GaPt gate electrode on a-SiO2 by ML-r2SCAN meta-GGA (remark: a learned potential made the glass) -> work per unit area to separate the interface without relaxation 0.2 J/m^2
Ba3Ag on amorphous SiO2 by ML-r2SCAN meta-GGA (remark: a learned potential made the glass) -> work per unit area to separate the interface without relaxation 2.7 J/m^2
Sc3Ni gate electrode on a-ZrO2 by ML-r2SCAN meta-GGA (remark: a learned potential made the glass) -> work per unit area to separate the interface without relaxation 4.6 J/m^2
crystalline W3SrC4 gate electrode on a-Al2O3, with 2 O/nm² at the interface by ML-r2SCAN meta-GGA (remark: a learned potential made the glass) -> work per unit area to separate the interface without relaxation 2.2 J/m^2
crystalline Nb3HfC4 gate electrode on a-HfO2 by ML-r2SCAN meta-GGA (remark: a learned potential made the glass) -> work per unit area to separate the interface without relaxation 1.8 J/m^2
Ta3Tc gate electrode on a-HfO2 by ML-r2SCAN meta-GGA (remark: a learned potential made the glass) -> work per unit area to separate the interface without relaxation 3.3 J/m^2
crystalline CuTc gate electrode on a-HfSiO4 by ML-r2SCAN meta-GGA (remark: a learned potential made the glass) -> work per unit area to separate the interface without relaxation 1.1 J/m^2
Be3Co gate electrode on a-HfO2, with 4.5 O/nm² at the interface by ML-r2SCAN meta-GGA (remark: a learned potential made the glass) -> work per unit area to separate the interface without relaxation 3.8 J/m^2